The following values are all machine-learning estimates of the named functional's results, rather than calculations or measurements. Some random noise has been added.

The ML-predicted r2SCAN data give the segregation energy (energy change on moving the dopant from inside the semiconductor to its most stable interface site) for Ag at an interstitial site at the interface that SiGe(001) forms with Ta2Si (remark: an idealized interface) as about -2.0 eV.
The entry for an extra O atom between lattice sites located at the Si(001)/amorphous TaYO4 boundary (remark: an idealized interface; a learned potential made the glass) records the ML-predicted r2SCAN interface segregation energy (lowest-energy interface site minus semiconductor bulk site) as -1.4 eV.
ML-predicted r2SCAN | one W atom in an interstitial position at the ZrGe/Si(001) interface (remark: an idealized interface) | bulk-to-interface transfer energy (dopant energy at the best interface site minus that in the semiconductor) | -2.5 eV
If ML-predicted r2SCAN is used for one Mn atom in an interstitial position at the plane of contact between LaGe (relaxed from COD 7222537) and SiGe(001) (remark: an idealized interface), the resulting interfacial segregation energy is about -2.1 eV.
Property: interface segregation energy; system: Zn substituting for Si at an interface site in the Mo/SiGe(110) stack (remark: an idealized interface); ML-predicted r2SCAN value: -1.56 eV.
Q: What is the ML-predicted r2SCAN segregation energy (energy change on moving the dopant from inside the semiconductor to its most stable interface site) for one Fe atom in an interstitial position at the Zr5Ge3/Ge(110) interface (remark: an idealized interface)? A: -3.33 eV.
The predicted energy of segregation (dopant at the optimal interface site minus dopant in the semiconductor) for substitutional C at an interface site in the YIn3/Si(001) stack (remark: an idealized interface), using ML-predicted r2SCAN, is about -0.46 eV.
Estimated interface segregation energy (lowest-energy interface site minus semiconductor bulk site) for an interstitial Au atom at the interface of Si(110) with an overlayer of HfGe2 (remark: an idealized interface) (ML-predicted r2SCAN): -2.5 eV.
If ML-predicted r2SCAN is used for As occupying one Ge site placed at the Mo8P5 (relaxed from COD 1527600)-on-Ge(001) interface (remark: an idealized interface), the resulting best-site segregation energy is -0.96 eV.
The ML-predicted r2SCAN segregation energy (best interface site versus semiconductor bulk, negative values favour pile-up) for Zn on the Ge sublattice placed at the EuSi2-on-Ge(110) interface (remark: an idealized interface) is -0.63 eV.
If ML-predicted r2SCAN is used for an extra Pd atom between lattice sites at the interface that SiGe(110) forms with Zr5Ge3 (remark: an idealized interface), the resulting best-site segregation energy is -1.9 eV.
Going by ML-predicted r2SCAN, the minimum segregation energy (interface minus semiconductor interior, at the most favourable site) for Be substituting for Ge at the buried interface of La5Si3 (relaxed from COD 1531377)-covered Ge(001) (remark: an idealized interface) should be -0.9 eV.
In the ML-predicted r2SCAN description of interstitial Cl where Gd meets SiGe(001) (remark: an idealized interface), the segregation energy (best interface site versus semiconductor bulk, negative values favour pile-up) is -6.9 eV.
For the N_i defect located at the Si(111)/LaB6 boundary (remark: an idealized interface), the ML-predicted r2SCAN segregation energy (minimum dopant energy over interface sites minus its energy within the semiconductor) is -2.0 eV.
The dopant segregation energy (positive if the dopant prefers the semiconductor interior to every interface site) that ML-predicted r2SCAN assigns to the amorphous Al0.6Hf0.4O1.7/SiGe(001) interface with the Hf_i defect (remark: an idealized interface; a learned potential made the glass) is -4.05 eV.
Our ML-predicted r2SCAN estimate of the solute segregation energy (energy with the dopant at its preferred interface site less that with it in the semiconductor) for the Al_i defect placed at the NbO-on-Si(111) interface (remark: an idealized interface) is -2.70 eV.
What does ML-predicted r2SCAN give for the dopant segregation energy of one O atom in an interstitial position at the interface that SiGe(110) forms with NiSi (remark: an idealized interface)? -3.0 eV.
The ML-predicted r2SCAN segregation energy (best interface site versus semiconductor bulk, negative values favour pile-up) for an interface between YC2 and Ge(111) containing substitutional In on the Ge site (remark: an idealized interface) is -1.04 eV.
